Estimates for ideal, clean interfaces

compound; method; remark; ideal work of separation [J/m2]
orthorhombic Y₃Ge₄(001) grown on C49 ZrSi₂(001); surrogate r²SCAN+rVV10; -; 1.8
hexagonal NdGa₂(0001) grown on monoclinic In₂Ge₂O₇(010); surrogate r²SCAN+rVV10; this method failed a lab check: work of separation; 3.1